Approximate values from a learned model for real and hypothetical materials.

compound; space group; case; functional; remark; result
zinc hexafluorostannate (ZnSnF6); R-3; -; ML-HSE06; -; electronic permittivity 2.18
P63/mcm Mn5Ge3(0001) on P63/mmc BN(0001); -; -; ML-r2SCAN+rVV10; this method failed a lab check; work of separation 0.43 J/m²
Ir on diamond(100); -; -; ML-r2SCAN; -; interface energy 4.19 J/m²
Ti(0001)/SiC(10−10) (4H structure) interface; -; -; ML-r2SCAN+rVV10; this method failed a lab check; work of separation 4.73 J/m²
lanthanum tantalate (LaTaO4); Pbcn; (121) surface, from the bulk band edges; ML-r2SCAN; -; ionization potential 7.19 eV
ZnGaPS; R3m; -; ML-r2SCAN+rVV10; -; energy of formation -0.72 eV per atom
ErOI; P4/nmm; temperature: 300; ML-r2SCAN+D4; -; mean lattice thermal conductivity with one isotope of each element at 300 K by the Boltzmann equation in r2SCAN 5.8 W/(m K)
CdNb/a-HfO2; -; -; ML-r2SCAN; a learned potential made the glass; unrelaxed work of separation 0.84 J/m²
Ni3S2(01-12) on top of cubic C(111); -; -; ML-r2SCAN+rVV10 with HSE06 band edges; this method failed a lab check; electron barrier 4.28 eV
Ti(Pd) alloy at 600 K; -; -; ML-r2SCAN; -; free energy of segregation to grain boundaries -0.32 eV
YScIn2Pb2Br12; P312; -; ML-r2SCAN+rVV10; -; static permittivity 14.0
MoO3; P212121; (001) surface; ML-r2SCAN+U; -; ionization potential 8.22 eV
cesium triiodide (CsI3); Pnma; -; ML-HSE06; -; estimated band gap 2.74 eV
Ba4Si3O10; I4/mmm; -; ML-r2SCAN+rVV10; -; estimated band gap 3.29 eV
Ba2Mg7H18; P-1; (001) surface; ML-r2SCAN+rVV10; -; surface energy 0.52 J/m²
YNi; P63/mmc; (10-10) surface; ML-RPBE; -; adsorption energy of H by RPBE -0.68 eV